Machine-learning estimates, not calculations

## ZnO in P63mc, -1 state of Fe_Zn bound to a nearest-neighbour Zn vacancy, wurtzite
ML-estimated HSE06 results
long-range migration barrier: 1.23 eV

## wurtzite GaN, Si-on-N substitution and Zr occupying one Ga site side by side
surrogate HSE06 results
binding energy (attraction positive) for Si_N(+1) + Zr_Ga(+1) → Si_N–Zr_Ga(+2): -0.39 eV